Surrogate-model predictions

ML-r2SCAN+rVV10 gives cubic ScSe (100)/tetragonal Ba2ZnN2 (001) (remark: this method failed a lab check: work of separation) an ideal work of separation (W_sep) of 0.8 J/m^2.

ML-r2SCAN+rVV10 gives P41212 Ti5Si4(001) on Fm-3m ScSb(100) an ideal work of separation (W_sep) of 1.9 J/m^2.

ML-r2SCAN+rVV10 gives P63/mmc Zr3Al3C5(0001) on F-43m BAs(111)A (remark: this method failed a lab check: work of separation) an ideal work of separation (W_sep) of 2.6 J/m^2.

ML-r2SCAN+rVV10 gives orthorhombic Sr3P4 (100)/cubic CdS (110) an ideal work of separation (W_sep) of 0.8 J/m^2.